To the reader: each result here is what a machine-learned model estimates the named functional would give, not a calculation or measurement. Some random noise has been added.

The pair stabilization energy (energy saved by combining two neutral defects into a neutral complex) for Pd on a host lattice site paired with interstitial O at nearest-neighbour distance in germanium, according to ML-estimated HSE06, is 0.4 eV.
Q: What is the ML-estimated HSE06 vacancy-dopant cluster binding energy (amount by which the neutral cluster lies below all its isolated neutral parts) for a monovacancy with one Sn and two Se substituted in its first shell in Si (Fd-3m)? A: 6.1 eV.
Turning to SiGe with an interstitial Nb atom sitting right next to substitutional Li on the Si site, the ML-estimated HSE06 binding energy (separated minus paired, all defects neutral) amounts to 2.3 eV.
The interstitial detachment energy (cost of moving the added interstitial far from the cluster, all species neutral) that ML-estimated HSE06 assigns to the defect in Si made by adding an interstitial N atom to a vacancy whose nearest neighbours include three Al is 5.2 eV.
The predicted binding energy (separated minus paired, all defects neutral) for the P_Si substitutional defect next to an extra Mn atom between lattice sites in SiGe, ordered as zinc blende (the real alloy is random), using ML-estimated HSE06, is about 0.41 eV.
The entry for silicon containing the Na_i defect attached to a single Zn2V defect records the ML-estimated HSE06 neutral-interstitial binding energy as about 3.17 eV.
Checked the ML-estimated HSE06 neutral-state binding energy for an interstitial Fe atom next to a single Co interstitial in SiGe and got 0.7 eV.
According to ML-estimated HSE06, the binding energy (separated minus paired, all defects neutral) for one Sn atom in place of a host Si atom with substitutional In on the Si site as its nearest neighbour in silicon equals -0.1 eV.
With the ML-estimated HSE06 functional, the binding energy (energy released when two neutral defects form a neutral pair) for the centre in Ge (Fd-3m) resulting from the capture of a single Fe interstitial by a single vacancy works out to 3.0 eV.
Note on the first-neighbour pair formed by substitutional Fe on the Ge site and the Li_i defect in SiGe, ordered as zinc blende (the real alloy is random): neutral-pair binding energy (positive when the pair is more stable than its separate neutral parts) with ML-estimated HSE06 is 1.57 eV.
With exchange and correlation described by ML-estimated HSE06, the neutral-pair binding energy for the Zn_i defect and Mn occupying one Ge site in adjacent positions in the SiGe, ordered as zinc blende (the real alloy is random) lattice is 1.74 eV.
With ML-estimated HSE06, the pair dissociation energy (energy needed to split the neutral pair into isolated neutral defects) for the 1NN complex of the Ta interstitial with the Ta_i defect in SiGe (F-43m) is 1.2 eV.
At the ML-estimated HSE06 level, the binding energy for Nb on the Si sublattice and Mn at an interstitial site side by side in SiGe (remark: all defects neutral) is 1.63 eV.
The short answer is that the ML-estimated HSE06 incremental binding energy (separate cluster and interstitial minus the combined complex, all neutral) for a vacancy whose nearest neighbours include three Be in Si (Fd-3m) after capturing an extra Cl atom between lattice sites is 5.50 eV.
At the ML-estimated HSE06 level, the neutral binding energy (referenced to the two isolated neutral defects, positive if pairing is favoured) for the nearest-neighbour configuration of substitutional Co and a vacant lattice site in silicon is 2.0 eV.
ML-estimated HSE06 capture energy (drop in energy on adding one neutral interstitial to the neutral cluster) for the defect in Ge (Fd-3m) made by adding a single Cl interstitial to a single Si4V defect: about 2.93 eV.
We consider the TeN3V complex in germanium (remark: all defects neutral), for which the ML-estimated HSE06 cumulative binding energy is about 7.60 eV.
If ML-estimated HSE06 is used for the Sc_Ge substitutional defect directly beside a single Mg atom replacing Si in SiGe (F-43m), the resulting binding energy (cost of moving the two defects far apart, all species neutral) is about 2.0 eV.
